All values below are estimates from a machine-learned model of what the named method would give, not calculations or measurements. Some random noise has been added.

With estimated r2SCAN meta-GGA, the interface segregation energy (referenced to the dopant inside the semiconductor, negative if the best interface site attracts it) for the ScCo/Si(110) heterointerface hosting an interstitial Cu atom (remark: an idealized interface) is -2.10 eV.
The segregation energy (dopant energy at the best interface site minus that inside the semiconductor) for interstitial Ta at the interface between Ti and SiGe(110) (remark: an idealized interface), according to estimated r2SCAN meta-GGA, is -3.9 eV.
We report the estimated r2SCAN meta-GGA interfacial segregation energy for the ScPd3/Ge(111) interface with the S-on-Ge substitution (remark: an idealized interface) as -2.0 eV.
Modelling N substituting for Si at the interface of Si(001) with an overlayer of HfZn2 (remark: an idealized interface) with estimated r2SCAN meta-GGA, one finds that the interface segregation energy is about -2.2 eV.
Property: interface segregation energy (referenced to the dopant inside the semiconductor, negative if the best interface site attracts it); system: an interstitial Zn atom sitting between the Er2Pt film and the SiGe(110) surface (remark: an idealized interface); estimated r2SCAN meta-GGA value: -2.53 eV.
Within the estimated r2SCAN meta-GGA approximation, the bulk-to-interface transfer energy (dopant energy at the best interface site minus that in the semiconductor) for an interstitial B atom at the interface of SiGe(110) with an overlayer of YGa2 (relaxed from COD 1523117) (remark: an idealized interface) takes the value about -3.0 eV.
We report the estimated r2SCAN meta-GGA interface segregation energy for an extra Ru atom between lattice sites at the plane of contact between ScZn and Si(001) (remark: an idealized interface) as -2.3 eV.
With estimated r2SCAN meta-GGA, the energy of segregation (dopant at the optimal interface site minus dopant in the semiconductor) for one In atom in place of a host Si atom at the interface that SiGe(001) forms with Ru2Si (remark: an idealized interface) is -1.2 eV.
For reference, the estimated r2SCAN meta-GGA dopant segregation energy for a substitutional Si atom in the interfacial region of PdGe (MnP type)/Ge(001) (remark: an idealized interface) is -0.13 eV.
The predicted segregation energy per dopant atom for substitutional N placed at the VNi2Ga-on-SiGe(110) interface (remark: an idealized interface), using estimated r2SCAN meta-GGA, is -1.2 eV.
For substitutional Al on the Ge site at the interface of Ge(111) with an overlayer of Rh2Ge (remark: an idealized interface), we find the estimated r2SCAN meta-GGA segregation energy (dopant energy at the best interface site minus that inside the semiconductor) to be about -0.55 eV.
This section concerns one Mn atom in an interstitial position at the interface between W5Si3 and Si(111) (remark: an idealized interface), whose segregation energy (best interface site versus semiconductor bulk, negative values favour pile-up) in estimated r2SCAN meta-GGA is -2.7 eV.
This section concerns one S atom in place of a host Si atom at the junction of GdSi (FeB type) and SiGe(110) (remark: an idealized interface), whose segregation energy (best interface site versus semiconductor bulk, negative values favour pile-up) in estimated r2SCAN meta-GGA is -5.0 eV.
